Fe3SiNiPtRh3 (Pm), single Fe ↔ Pt site swap, charge: 0 / ML-r2SCAN / energy cost of swapping two nearby atoms: 0.11 eV
GeMoO4 (Cmmm), O and Mo on each other's sites, charge: 0 / ML-r2SCAN / energy cost of swapping two nearby atoms: 9.67 eV
Pm2V10Cr4NiMo4 (P-1), single Mo ↔ V site swap, charge: 0 / ML-r2SCAN / energy cost of swapping two nearby atoms: -0.24 eV
Ge2AsS2 (P-1), single As ↔ Ge site swap, charge: 0 / ML-r2SCAN+rVV10 / energy cost of swapping two nearby atoms: 0.91 eV
BaLaNbO6 (P-31c), single La ↔ Nb site swap, charge: 0 / ML-r2SCAN / energy cost of swapping two nearby atoms: 1.55 eV
ordered Sn0.5Ge0.5As (Pm), single Ge ↔ Sn site swap, charge: 0 / ML-r2SCAN+rVV10 / energy cost of swapping two nearby atoms: -0.14 eV
Ta3N (C2/m), single N ↔ Ta site swap, charge: 0 / ML-r2SCAN / energy cost of swapping two nearby atoms: 9.32 eV
Ba3In(BO3)3 (R-3), single Ba ↔ In site swap, charge: 0 / ML-r2SCAN / energy cost of swapping two nearby atoms: 1.88 eV